| Formula | Space group | Functional | Plasma frequency [eV] |
|---|---|---|---|
| Ba3Pd7Au2 | R-3m | ML-r²SCAN | 2.23 |